Surrogate-model predictions for known or invented materials.

## GaN(10-10)–Sc3Si5 interface
ML-DFT-r2SCAN results
specific interfacial energy: 0.12 J m-2

## ScCu2Ga on 4H-SiC(0001)
ML-DFT-r2SCAN results
specific interfacial energy: 1.22 J m-2